Machine-learning estimates, not calculations

With estimated r2SCAN+rVV10, we obtain for a cubic NiAl(110)/hexagonal MoS2(0001) stack (remark: this method failed a lab check: work of separation) a work of separation of 0.53 J m-2.
With estimated r2SCAN+rVV10, we obtain for an orthorhombic K2SO4(100)/cubic GaN(111)A stack a work of separation of 0.35 J m-2.
Calculations on Al(001) on a CaWO4(001) substrate with estimated r2SCAN+rVV10 (remark: this method failed a lab check: a work of adhesion's change between two substrates) yield a work of separation of 0.55 J m-2.
With estimated r2SCAN+rVV10, we obtain for a tetragonal GeO2(110)/cubic Mg2Ge(110) stack a work of separation of 2.02 J m-2.